Properties predicted by machine learning for known or invented materials (not first-principles results):

Crystal, Method, Remark, low-frequency dielectric constant
amorphous Ta14Zr10.9Hf6.2O69, ML-r²SCAN, a learned potential made the glass, 20.3
amorphous B34.8Si4.3O60.9, ML-r²SCAN, a learned potential made the glass, 3.64
amorphous SnTeS (atomic ratio Sn:Te:S = 14:11:75), ML-r²SCAN, a learned potential made the glass, 10.0
amorphous Sn61Zr21Ni18 oxide, ML-r²SCAN, a learned potential made the glass, 15.9
amorphous GeSbSe (atomic ratio Ge:Sb:Se = 31:9:60), ML-r²SCAN, a learned potential made the glass, 14.3
amorphous Y32.5Si5.1Zr5.1O33.2N24, ML-r²SCAN, a learned potential made the glass, 20.5
amorphous Hf19.8Ta6.6Y4.6Si2O67, ML-r²SCAN, a learned potential made the glass, 18.1
amorphous Si55Ni45 oxynitride with 13% N, ML-r²SCAN, a learned potential made the glass, 7.03
amorphous Hf95Te5 oxide, ML-r²SCAN, a learned potential made the glass, 19.2
amorphous SnSiSe (atomic ratio Sn:Si:Se = 7:17:76), ML-r²SCAN, a learned potential made the glass, 7.9
amorphous GeSiSbSe (atomic ratio Ge:Si:Sb:Se = 12:25:18:45), ML-r²SCAN, a learned potential made the glass, 12.4
amorphous Ni77Ga18In5 oxide, ML-r²SCAN, a learned potential made the glass, 12.5
amorphous In17.4Sn9.1Ti5.4Zr4.3O63.8, ML-r²SCAN, a learned potential made the glass, 17.9
amorphous Hf27Sc12.3Al1.6O27.2N31.9, ML-r²SCAN, a learned potential made the glass, 24.3
amorphous As35Sb21Te44, ML-r²SCAN, a learned potential made the glass, 33.5
amorphous W13.4La9.3B9.3O68.1, ML-r²SCAN, a learned potential made the glass, 11.4
amorphous Si31.5Ba2.7O65.8, ML-r²SCAN, a learned potential made the glass, 4.84
amorphous Ta24Na10.8O65.3, ML-r²SCAN, a learned potential made the glass, 15.9
amorphous AsSbSe (atomic ratio As:Sb:Se = 51:14:35), ML-r²SCAN, a learned potential made the glass, 17.2
amorphous Zr17Si12.3Ti4O66.7, ML-r²SCAN, a learned potential made the glass, 13.5
amorphous Hf23.8Y11.7Al2.3O49.1N13.1, ML-r²SCAN, a learned potential made the glass, 20.4
amorphous W10.7Sn10.1Zr8.9O70.2, ML-r²SCAN, a learned potential made the glass, 14.4
amorphous CoN (density 2.618 g/cm³), ML-r²SCAN, a learned potential made the glass, 16.6
amorphous Si18.2Ta8.3Y6.6O66.9, ML-r²SCAN, a learned potential made the glass, 8.8